Estimated by a model fitted to DFT

Q: What does surrogate r2SCAN+rVV10 give for V(110) on a lithium niobate-type LiTaO$_{3}$(11−20) substrate (remark: this method failed a lab check: a work of adhesion's change between two substrates)?
A: The interfacial cleavage energy is 2.83 J/m^2.

Task: estimate the surrogate r2SCAN+rVV10 result for the monoclinic LuNbO$_{4}$(110)/orthorhombic SrSi$_{6}$N$_{8}$(110) interface.
Answer: work of separation (WoS) 3.64 J/m^2

Q: What does surrogate r2SCAN+rVV10 give for the hexagonal WC(10-10)/rutile CoF$_{2}$(101) interface (remark: this method failed a lab check: work of separation)?
A: The work of separation (WoS) is 0.72 J/m^2.

Task: estimate the surrogate r2SCAN+rVV10 result for TiAl(101) on an anti-CdI2-type Nb$_{2}$C(0001) substrate (remark: this method has passed no lab check, and failed one on pairs that react).
Answer: interfacial cleavage energy 4.33 J/m^2

Q: What does surrogate r2SCAN+rVV10 give for Fd-3m HfMo2(111) on Pnma CoB(001)?
A: The work of separation (WoS) is 5.74 J/m^2.

Task: estimate the surrogate r2SCAN+rVV10 result for Ce(001) on an anti-CdI2-type Ta$_{2}$C(0001) substrate (remark: this method has passed no lab check, and failed one on pairs that react).
Answer: interfacial cleavage energy 3.55 J/m^2

Q: What does surrogate r2SCAN+rVV10 give for the orthorhombic Cu$_{3}$Sn(100)/fcc Pd(100) interface?
A: The work of separation (WoS) is 3.42 J/m^2.

Task: estimate the surrogate r2SCAN+rVV10 result for the bcc Li(110)/cubic Cu$_{3}$Au(100) interface.
Answer: work of separation (WoS) 2.32 J/m^2

Task: estimate the surrogate r2SCAN+rVV10 result for F-43m ZnS(110) on I4/mmm Sr2ZnN2(001).
Answer: work of separation (WoS) 0.54 J/m^2

Task: estimate the surrogate r2SCAN+rVV10 result for the orthorhombic HfSi(001)/tetragonal TiAl(110) interface.
Answer: work of separation (WoS) 2.64 J/m^2

Q: What does surrogate r2SCAN+rVV10 give for the cubic Rb$_{2}$Se(110)/cubic ZnSe(110) interface?
A: The work of separation (WoS) is 0.59 J/m^2.

Task: estimate the surrogate r2SCAN+rVV10 result for the hexagonal YGa$_{2}$(11-20)/fcc Rh(111) interface.
Answer: work of separation (WoS) 3.9 J/m^2